Machine-learning estimates, not calculations

1. 2H-WSe2, (Se_W–Zn_W) defect complex: estimated DFT-HSE06 Eb ((Se_W-Zn_W)^3- formed from Se_W^- + Zn_W^2-, positive = bound) -0.02 eV
2. sinoite (Si2N2O), (F_O–Cu_i) defect complex: estimated DFT-HSE06 Eb ((F_O-Cu_i)^2+ formed from F_O^+ + Cu_i^+, positive = bound) -0.69 eV
3. cubic CaF2 (Fm-3m, cubic), vacancy-mediated Hf diffusion on the Ca sublattice, fluorite-type, doubly negative: ML-predicted DFT-r2SCAN migration barrier 2.25 eV
4. beta-Ga2O3, (Li_Ga–O_i) defect complex: estimated DFT-HSE06 (remark: shallow levels aren't counted) (0/-) charge transition level above the VBM 1.85 eV
5. Al2O3 (C2/m), Li migration by the vacancy mechanism, θ-phase, on Al's site, paired with a vacancy of Al, charge -5: ML-predicted DFT-r2SCAN migration barrier 2.21 eV
6. HfO2 (Pca21), Ag migration by the interstitial mechanism, polar orthorhombic, charge +2: surrogate DFT-HSE06 migration barrier 1.76 eV
7. c-Si, (Fe_i–Ni_i) defect complex: ML-predicted DFT-HSE06 (remark: shallow levels aren't counted) (+/0) charge transition level above the VBM 0.74 eV
8. tetragonal HfSiO4 (I4_1/amd, tetragonal), (Be_Hf–N_i) defect complex: ML-estimated DFT-HSE06 Eb ((Be_Hf-N_i)^2- formed from Be_Hf^2- + N_i^0, positive = bound) 1.18 eV
9. wurtzite AlN (P6_3mc, hexagonal), (Fe_Al–V_N) defect complex: ML-predicted DFT-HSE06 (remark: shallow levels aren't counted) (3+/2+) charge transition level above the VBM 0.39 eV
10. 2H-MoS2 (P6_3/mmc, hexagonal), (F_S–Si_Mo) defect complex: ML-predicted DFT-HSE06 (remark: shallow levels aren't counted) (-/2-) charge transition level above the VBM 1.42 eV
11. hexagonal SiC (P6_3mc, hexagonal), vacancy-mediated Ru diffusion on the C sublattice, 4H, net charge 0: ML-DFT-r2SCAN migration barrier 4.91 eV
12. monoclinic ZrO2 (P2_1/c, monoclinic), interstitial Sn diffusion, monoclinic, doubly positive: ML-DFT-HSE06 migration barrier 2.37 eV
13. HfZrO4 (Pc), Re on Hf's site next to Ta on Hf's site, an ordered alloy: ML-predicted DFT-HSE06 Eb (neutral defects, positive = bound) 0.43 eV
14. β-Si3N4, (P_N–P_N) defect complex: ML-DFT-HSE06 Eb ((P_N-P_N)^2+ formed from P_N^+ + P_N^+, positive = bound) 1.42 eV
15. zinc-blende InP (F-43m, cubic), (As_In–Zn_In) defect complex: estimated DFT-HSE06 (remark: shallow levels aren't counted) (+/0) charge transition level above the VBM 0.89 eV
16. rhombohedral AlLaO3, (Ni_Al–Al_i) defect complex: ML-predicted DFT-HSE06 Eb (neutral defects, positive = bound) 4.64 eV
17. zinc-blende GaAs (F-43m, cubic), complex formed by a H interstitial defect and a vanadium interstitial defect: estimated DFT-HSE06 (remark: shallow levels aren't counted) (+/0) charge transition level above the VBM 0.59 eV
18. diamond-cubic Ge (Fd-3m, cubic), (Pd_Ge–Zn_Ge) defect complex: ML-DFT-HSE06 (remark: shallow levels aren't counted) (0/-) charge transition level above the VBM 0.16 eV
19. zinc-blende CdTe (F-43m, cubic), (As_Cd–Be_Cd) defect complex: surrogate DFT-HSE06 (remark: shallow levels aren't counted) (+/-) charge transition level above the VBM 1.17 eV
20. cubic GaP (F-43m, cubic), vacancy-mediated Si diffusion on the P sublattice, zinc-blende, doubly negative: ML-predicted DFT-r2SCAN migration barrier 2.87 eV
21. bixbyite In2O3, (Al_In–Sr_In) defect complex: ML-estimated DFT-HSE06 (remark: shallow levels aren't counted) (+/0) charge transition level above the VBM 0.51 eV
22. h-BN (P63/mmc), B on N's site next to I on N's site: ML-DFT-HSE06 (remark: shallow levels aren't counted) (2+/+) charge transition level above the VBM 1.7 eV
23. alpha-quartz SiO2, (As_O–S_O) defect complex: surrogate DFT-HSE06 Eb ((As_O-S_O)^- formed from As_O^- + S_O^0, positive = bound) 0.51 eV
24. wurtzite GaN (P6_3mc, hexagonal), (B_Ga–Hf_Ga) defect complex: ML-DFT-HSE06 Eb (neutral defects, positive = bound) 0.16 eV